- P6/mmm NdGa2(0001) on P-4m2 InGaSb2(001) [zincblende (100)], fit 2: ML-r2SCAN+rVV10 (remark: this method failed a lab check) work of separation 2.15 J m⁻²
- TiSi<sub>2</sub>(021) (Cmcm) contact to WO<sub>3</sub>(001) (P4/nmm): ML-r2SCAN+rVV10 with HSE06 band edges (remark: this method failed a lab check) Schottky barrier to the conduction band -0.85 eV
- orthorhombic AuO<sub>3</sub>Y in #57: ML-HSE06 estimated band gap 3.54 eV
- YP(100) (Fm-3m) contact to Ba<sub>3</sub>In<sub>2</sub>O<sub>6</sub>(001) (I4/mmm): ML-r2SCAN+rVV10 with HSE06 band edges (remark: this method failed a lab check) Schottky barrier to the conduction band -0.28 eV
- orthorhombic AsNb<sub>2</sub>O<sub>12</sub>S<sub>9</sub>Sm<sub>9</sub> in #42, vacant niobium site (Va<sub>Nb</sub>), at the defect's most favorable μ limit: ML-r2SCAN with HSE06 band edges (remark: further charges may be stable) defect formation energy at mid-gap 2.93 eV
- cubic mercuric selenide (HgSe) in #225, (100) face: ML-r2SCAN+rVV10 electron work function 5.24 eV
- BeTe(001) with a LaNi<sub>3</sub> overlayer: ML-r2SCAN with HSE06 band edges (remark: this method failed a lab check) Schottky barrier to the conduction band 1.24 eV
- 3C-SiC(001) with a CoSi overlayer: ML-r2SCAN with HSE06 band edges (remark: this method failed a lab check) Schottky barrier to the conduction band 0.50 eV
- Y30Mn2FeSn6Pt15 in Cmc21: ML-r2SCAN estimated band gap 0.00 eV
- CuAu(101)/TiO2-terminated SrTiO<sub>3</sub>(001) interface: ML-r2SCAN+rVV10 with HSE06 band edges Schottky barrier to the conduction band 0.42 eV
- Ni8CuPt3Ir4O32 in Pmm2, (100) surface: ML-RPBE *H<sub>2</sub>O adsorption energy ΔE from RPBE -0.75 eV
- triclinic CuLa<sub>2</sub>Li<sub>2</sub>NiO<sub>6</sub> in #2: ML-r2SCAN+U, with HSE06's ε∞ low-frequency dielectric constant 21.0
- Nb4Zn2CuAu2 in Cm: ML-r2SCAN bulk resistivity at room temperature 34.6 micro-ohm cm
- orthorhombic Pd<sub>3</sub>Re<sub>15</sub>Si<sub>16</sub>Sr<sub>3</sub> in #42: ML-r2SCAN, quasi-harmonic to first order mean linear thermal expansion coefficient at 300 K from r2SCAN 6.1 10⁻⁶/K
- a-Sb-Si-S-Ga (26 at.% Si, 10 at.% S and 7 at.% Ga, balance Sb): ML-r2SCAN+D3 (remark: a learned potential made the glass) formation energy -0.05 eV atom⁻¹
- monoclinic BInMo<sub>2</sub> in #11: ML-r2SCAN shear elastic modulus 78 GPa
- β-Al0.5In0.25Ga1.25O3/β-Al1.5In0.5O3 on β-Al0.25Ga1.75O3(010): an ML model of a dielectric-dependent hybrid + SOC (remark: this method failed a lab check) valence band step from β-Al<sub>1.5</sub>In<sub>0.5</sub>O<sub>3</sub> to β-Al<sub>0.5</sub>In<sub>0.25</sub>Ga<sub>1.25</sub>O<sub>3</sub> 0.34 eV
- tetragonal GdS<sub>4</sub>Sb in #82: ML-r2SCAN K<sub>0</sub> 28.8 GPa
- monoclinic Cu<sub>2</sub>In<sub>5</sub>U<sub>4</sub> (10-1) in #10: ML-r2SCAN γ<sub>surf</sub> 1.08 J m⁻²
- hexagonal sodium zinc arsenate (NaZnAsO<sub>4</sub>) in #173: ML-r2SCAN hole eff. mass 9.0 m₀
- monoclinic strontium tetrafluoroborate (Sr(BF<sub>4</sub>)<sub>2</sub>) in #12, (101) face, from the bulk band edges: ML-HSE06 ionization potential 11.17 eV
- LaNbO4 in Pbcn: ML-r2SCAN ε<sub>elec</sub> from r2SCAN 4.44
- MgO(100) (Fm-3m)/AlSb(100) (F-43m) heterostructure: ML-r2SCAN+rVV10 with HSE06 band edges valence band step from AlSb to MgO -3.81 eV
- cubic cadmium(II) telluride (CdTe) in #216, nitrogen substitutional on tellurium (N<sub>Te</sub>): ML-HSE06 (remark: further charges may be stable) (0/−1) level relative to the valence band maximum 0.07 eV
- monoclinic B<sub>4</sub>Ge<sub>4</sub>Se<sub>7</sub>Te in #3: ML-HSE06 low-frequency dielectric constant 10.7
- BiRuF6 in I-43m: ML-HSE06 estimated band gap 2.74 eV
- C7H11N3O5 in P21: ML-r2SCAN and r2SCAN+rVV10 high-frequency dielectric constant 2.61
- β-Al1.25Ga0.75O3/β-Al1.25In0.25Ga0.5O3 on β-Al0.25In0.25Ga1.5O3(010): an ML model of a dielectric-dependent hybrid + SOC (remark: this method failed a lab check) valence band step from β-Al<sub>1.25</sub>In<sub>0.25</sub>Ga<sub>0.5</sub>O<sub>3</sub> to β-Al<sub>1.25</sub>Ga<sub>0.75</sub>O<sub>3</sub> 0.09 eV
- Rb2AgIrF6 in Fm-3m: ML-r2SCAN hole eff. mass 9.6 m₀
- a-S-As-Ge (26 at.% As and 18 at.% Ge, balance S): ML-r2SCAN+D3 (remark: a learned potential made the glass) formation energy -0.16 eV atom⁻¹
- a-Se-Te-Ge (12 at.% Te and 3 at.% Ge, balance Se): ML-r2SCAN with HSE06's shift (remark: a learned potential made the glass; this method failed a lab check) estimated E<sub>Tauc</sub> 1.20 eV
- GaAs0.5625Sb0.4375/Si0.75Ge0.25 on InAs(001): ML-HSE06 + SOC (remark: this method failed a lab check) conduction band step from GaAs<sub>0.5625</sub>Sb<sub>0.4375</sub> to Si<sub>0.75</sub>Ge<sub>0.25</sub> -0.39 eV